MgTi2Al3Tc3 [P1]; ML-r2SCAN meta-GGA; plasma frequency 1.78 eV
cubic ZrNiSn [F-43m, cubic], Sb-for-Sn substitution (Sb_Sn), in the growth that favours it most; ML-r2SCAN with HSE06 band edges (remark: further charges may be stable); formation energy with Fermi level in mid gap -0.56 eV
monoclinic Sr2YPaN4 [P2/m, monoclinic]; ML-HSE06 hybrid DFT; predicted band gap 1.74 eV
monoclinic ordered RaTe0.75S0.25 [P2/c, monoclinic], neutral S-site vacancy (V_S), S-rich; ML-r2SCAN+rVV10; formation energy 5.06 eV